SnTh2Cs2Te6(100) surface [C2/m] by ML-r2SCAN => ionization energy 3.63 eV
BiRbTe2(10-14) surface [R-3m] by ML-r²SCAN+rVV10 => ionization energy 4.72 eV
BP(110) surface [F-43m] by ML-r²SCAN+rVV10 => ionization energy 5.73 eV
HgTlTeO3(0001) surface [R-3m] by ML-r2SCAN => ionization energy 5.36 eV
CuCd2NiO4 [P2/c], (110) surface by ML-r2SCAN => ionization energy 4.56 eV
CdSe2 [Pnnm], (101) surface by ML-r²SCAN+rVV10 => ionization energy 5.16 eV
ErLaS3(010) surface [Pnma] by ML-r2SCAN (remark: 4f levels left out) => ionization energy 5.67 eV
SnGe4Pb3O16(011) surface [P21/c] by ML-r2SCAN => ionization energy 7.76 eV
HgCsP(011) surface [Cmcm] by ML-r2SCAN => ionization energy 3.26 eV
pyrochlore Ta2Ca2O7(211) surface by ML-r2SCAN => ionization energy 4.96 eV
Sr4N2Te(101) surface [Cmcm] by ML-r²SCAN+rVV10 => ionization energy 2.66 eV
ZrRb2Sb2Te6(20-1) surface [C2/m] by ML-r²SCAN+rVV10 => ionization energy 4.25 eV
ZrTeSe2(210) surface [Pnma] by ML-r²SCAN+rVV10 => ionization energy 5.18 eV
CdNa2Cl4(111) surface [Pbam] by ML-r2SCAN => ionization energy 7.20 eV
LiTlHg2S2 [C2/m], (001) surface by ML-r2SCAN => ionization energy 4.67 eV
ScSi2O6(110) surface [I4/mcm] by ML-r2SCAN => ionization energy 7.59 eV